Surrogate-model predictions

ML-estimated r²SCAN+rVV10 gives a film of hexagonal NbN(10-10) on Sr2In2O5(100) (remark: this method failed a lab check: work of separation) an interfacial work of separation of 1.68 J/m². ML-estimated r²SCAN+rVV10 predicts that the Al(001)/C-terminated Ti3AlC(111) interface (remark: this method has passed no lab check, and failed one on pairs that react) has an interfacial work of separation of 3.31 J/m². ML-estimated r²SCAN+rVV10 gives a film of trigonal GeO2(10-11) on Mg2SiO4(100) an interfacial work of separation of 1.4 J/m². ML-estimated r²SCAN+rVV10 predicts that a film of CaTi2O4(021) on Ca4P2O(110) (remark: this method failed a lab check: work of separation) has an interfacial work of separation of 1.64 J/m².